ML estimates for real and hypothetical materials (not simulated directly)

ML-DFT-r2SCAN predicts that FePtCu6 [C2/m] has a free-carrier plasma frequency of 4.79 eV. an ML model of the study of a defect (r2SCAN+rVV10, against HSE06's band edges) predicts that H_i in Na3GeTe3 [P21/c] (remark: further charges may be stable) has an E_f(defect) at E_F = (E_V + E_C)/2 for the most favorable chemical potentials of 1.64 eV.